ML-r²SCAN+rVV10 with HSE06 band edges predicts that ZnWO4(110) [P2/c] on a BaMg2As2(0001) [P-3m1] substrate, lattice match 3 has a valence band offset ΔE_v (positive if lower in BaMg2As2) of -3.63 eV.
ML-r²SCAN+rVV10 with HSE06 band edges gives R-3m CdCN2(11-20) on R3m GeTe(11-20) a valence band offset ΔE_v (positive if lower in GeTe) of -1.49 eV.
ML-r²SCAN+rVV10 with HSE06 band edges predicts that ZrOS(110) [P213] on a PrSF(001) [P4/nmm] substrate (remark: 4f levels left out) has a valence band offset ΔE_v (positive if lower in PrSF) of -0.01 eV.
ML-r²SCAN+rVV10 with HSE06 band edges predicts that AlP(110) [F-43m] on a MoTe2(0001) [P63/mmc] substrate has a valence band offset ΔE_v (positive if lower in MoTe2) of -1.02 eV.
ML-r²SCAN+rVV10 with HSE06 band edges predicts that KNO3(11-20) [R3m] on a SrBiO3(010) [P21/c] substrate has a valence band offset ΔE_v (positive if lower in SrBiO3) of -2.83 eV.
ML-r²SCAN+rVV10 with HSE06 band edges gives C2/m Ga2O3(100) on I-42d CuInSe2(103) a valence band offset ΔE_v (positive if lower in CuInSe2) of -2.73 eV.
ML-r²SCAN+rVV10 with HSE06 band edges gives P4/nmm LaSF(001) on P63mc MgTe(10-10) a valence band offset ΔE_v (positive if lower in MgTe) of -1.45 eV.
ML-r²SCAN+rVV10 with HSE06 band edges gives Si2CN4(100) [Aea2] on a Ga3PO7(11-20) [R3m] substrate a valence band offset ΔE_v (positive if lower in Ga3PO7) of 1.49 eV.
ML-r²SCAN+rVV10 with HSE06 band edges gives AlInP2(100) [P-4m2] [zincblende (110)] on a Si(110) [Fd-3m] substrate a valence band offset ΔE_v (positive if lower in Si) of -0.59 eV.
ML-r²SCAN+rVV10 with HSE06 band edges predicts that BP(111)A [F-43m] on a GeO2(10-10) [P3121] substrate has a valence band offset ΔE_v (positive if lower in GeO2) of 3.61 eV.
ML-r²SCAN+rVV10 with HSE06 band edges predicts that As2Te3(100) [C2/m] on a BaF2(110) [Fm-3m] substrate has a valence band offset ΔE_v (positive if lower in BaF2) of 3.83 eV.
ML-r²SCAN+rVV10 with HSE06 band edges predicts that AlInN2(010) [Pmc21] [wurtzite (10-10)] on a GaAs(111)A [F-43m] substrate, lattice match 2 has a valence band offset ΔE_v (positive if lower in GaAs) of -1.49 eV.
ML-r²SCAN+rVV10 with HSE06 band edges gives Al2O3(01-12) [R-3c] on a Sb2Se3(100) [Pnma] substrate a valence band offset ΔE_v (positive if lower in Sb2Se3) of -2.46 eV.
ML-r²SCAN+rVV10 with HSE06 band edges gives La2SiO5(100) [P21/c] on a ScTaO4(010) [P2/c] substrate a valence band offset ΔE_v (positive if lower in ScTaO4) of 0.40 eV.
ML-r²SCAN+rVV10 with HSE06 band edges gives PbO(100) [Pbcm] on a Ga2O3(100) [C2/m] substrate a valence band offset ΔE_v (positive if lower in Ga2O3) of 2.18 eV.
ML-r²SCAN+rVV10 with HSE06 band edges gives Pm-3m KHgF3(100) on Pnma GdGaO3(100) (remark: 4f levels left out) a valence band offset ΔE_v (positive if lower in GdGaO3) of -0.33 eV.